Learned estimates of DFT results for possibly hypothetical materials (not simulated directly):

* ScIn2N3 (R3m, No. 160): ML-r2SCAN density 5.95 g/cm³
* Sc2TaS3 (Cmmm, No. 65): ML-r2SCAN density 5.82 g/cm³